Surrogate-model predictions

monoclinic HfO2, substitutional Ba on the Hf sublattice paired with substitutional Hf on the O sublattice by ML-HSE06 -> stabilization energy of the pair in Ba_Hf(-2) + Hf_O(+2) → Ba_Hf–Hf_O(0) 2.48 eV
silicon, Na on Si's site next to interstitial Co by ML-predicted HSE06 -> pair binding energy at total charge +1 0.88 eV
hafnon, HfSiO4, P_O-V_O pair with charge -1 by ML-predicted r2SCAN -> long-range migration barrier 4.04 eV
monoclinic ZrO2, nearest-neighbour configuration of the Mn_Zr substitutional defect and a single N atom replacing O by surrogate HSE06 -> association energy for Mn_Zr(-2) + N_O(-1) → Mn_Zr–N_O(-3) -0.55 eV
wurtzite AlN, nearest-neighbour configuration of substitutional Ti on the Al site and Sn occupying one Al site by ML-predicted HSE06 (remark: shallow levels aren't counted) -> ε(0/-1) − E_V 4.3 eV
quartz-type GeO2, Mg on Ge's site next to Zn on Ge's site by ML-estimated HSE06 -> binding energy of the -3 complex -0.62 eV
wurtzite ZnO, 1NN complex of the Ge-on-Zn substitution with the Mg_Zn substitutional defect by estimated HSE06 -> pair binding energy at total charge 0 -0.01 eV
SiC, +3 state of Cl on C moving with a neighbouring V_C, 4H by ML-r2SCAN -> hopping barrier for long-range diffusion 4.52 eV
HfZrO4 in Pc, substitutional Y on the Zr site in the first coordination shell of substitutional Lu on the Hf site, an ordered alloy by ML-HSE06 (remark: shallow levels aren't counted) -> transition level above valence band (+1/0) 0.53 eV
zinc-blende GaAs, nearest-neighbor pair of Na substituting for Ga and Ba substituting for Ga by ML-estimated HSE06 (remark: shallow levels aren't counted) -> (-1/-2) level measured from the valence band maximum 0.66 eV
GaN, -3 state of the Nb_Ga–V_Ga complex, wurtzite by ML-r2SCAN -> energy barrier for diffusion (excluding formation) 2.48 eV
zinc-blende GaP, P vacancy immediately neighbouring a single Nb atom replacing Ga by estimated HSE06 (remark: shallow levels aren't counted) -> transition level above valence band (+3/+2) 0.1 eV